Predictions of a model fitted to DFT for real and hypothetical materials (not first-principles results):

amorphous C39N23Si17H21 at 2.307 g/cm³ | ML-r²SCAN+rVV10 (remark: a learned potential made the glass) | modulus of elasticity: 162 GPa
a-Se0.61Ti0.25Ge0.14 | ML-r²SCAN+rVV10 (remark: a learned potential made the glass) | modulus of elasticity: 30.6 GPa
Sn0.67Al0.26In0.07O1.835 glass | ML-r²SCAN+rVV10 (remark: a learned potential made the glass) | modulus of elasticity: 139 GPa
amorphous silicon-boron-carbon-hydrogen (21 at.% Si, 48 at.% B, 18 at.% C and 13 at.% H, 1.909 g/cm3) | ML-r²SCAN+rVV10 (remark: a learned potential made the glass) | modulus of elasticity: 127 GPa
amorphous Fe75B15Cr10 | ML-r²SCAN (remark: a learned potential made the glass; the modulus is about 15% above a fully relaxed glass's) | modulus of elasticity: 158 GPa
amorphous Bi75N16H9 at 2.424 g/cm³ | ML-r²SCAN+rVV10 (remark: a learned potential made the glass) | modulus of elasticity: 46.9 GPa
a-As0.46S0.32Sb0.22 | ML-r²SCAN+rVV10 (remark: a learned potential made the glass) | modulus of elasticity: 22.9 GPa
a-Se0.47Ge0.36As0.17 | ML-r²SCAN+rVV10 (remark: a learned potential made the glass) | modulus of elasticity: 25.9 GPa